Estimated by a model fitted to DFT

Q: What does ML-estimated r2SCAN+rVV10 give for CaMg2Sb2(0001) on top of Si(111)?
A: The work per unit area to separate the interface into two free surfaces is 1.54 J/m2.

Task: estimate the ML-estimated r2SCAN+rVV10 result for RhSi(110) on top of Pt2Si(100).
Answer: work per unit area to separate the interface into two free surfaces 2.89 J/m2

Task: estimate the ML-estimated r2SCAN+rVV10 result for TiRu(100) on top of Ta2Se3(10-1).
Answer: work per unit area to separate the interface into two free surfaces 2.33 J/m2

Q: What does ML-estimated r2SCAN+rVV10 give for TiSi2(001) [Fddd] on top of tetragonal MoO2(101)?
A: The work per unit area to separate the interface into two free surfaces is 2.78 J/m2.

Q: What does ML-estimated r2SCAN+rVV10 give for HfTe3(001) on top of AlGaAs2(100) [zincblende (110)] (remark: this method failed a lab check: work of separation)?
A: The work per unit area to separate the interface into two free surfaces is 0.45 J/m2.

Q: What does ML-estimated r2SCAN+rVV10 give for YPt3(110) on top of PtGeSe(010) (remark: this method failed a lab check: work of separation)?
A: The work per unit area to separate the interface into two free surfaces is 2.25 J/m2.

Task: estimate the ML-estimated r2SCAN+rVV10 result for YGe(001) on top of body-centered cubic W(111).
Answer: work per unit area to separate the interface into two free surfaces 3.24 J/m2

Q: What does ML-estimated r2SCAN+rVV10 give for hexagonal MoS2(0001) on top of RbH(100)?
A: The work per unit area to separate the interface into two free surfaces is 0.31 J/m2.

Q: What does ML-estimated r2SCAN+rVV10 give for YScO3(100) on top of RuSb2(110)?
A: The work per unit area to separate the interface into two free surfaces is 0.68 J/m2.

Task: estimate the ML-estimated r2SCAN+rVV10 result for CoB(110) on top of BiOCl(001) (remark: this method failed a lab check: work of separation).
Answer: work per unit area to separate the interface into two free surfaces 0.67 J/m2

Task: estimate the ML-estimated r2SCAN+rVV10 result for Pt2Si(112) on top of SnO(001) (remark: this method failed a lab check: work of separation).
Answer: work per unit area to separate the interface into two free surfaces 1.32 J/m2

Task: estimate the ML-estimated r2SCAN+rVV10 result for Cu(100) on top of SrS(100) (remark: this method failed a lab check: work of separation).
Answer: work per unit area to separate the interface into two free surfaces 0.89 J/m2

Task: estimate the ML-estimated r2SCAN+rVV10 result for Fm-3m K2PtCl6(111) on R-3m YOF(01-12).
Answer: work per unit area to separate the interface into two free surfaces 0.46 J/m2

Task: estimate the ML-estimated r2SCAN+rVV10 result for VIr3(111) on top of LaNi2(111).
Answer: work per unit area to separate the interface into two free surfaces 3.65 J/m2

Q: What does ML-estimated r2SCAN+rVV10 give for the CaWO4(001) (scheelite type)/Pb(111) interface (remark: this method failed a lab check: a work of adhesion's change between two substrates)?
A: The reversible work per unit area to separate the interface into two free surfaces is 0.31 J/m2.

Task: estimate the ML-estimated r2SCAN+rVV10 result for TiN(100) on top of FeP2(101) (remark: this method failed a lab check: work of separation).
Answer: work per unit area to separate the interface into two free surfaces 1.67 J/m2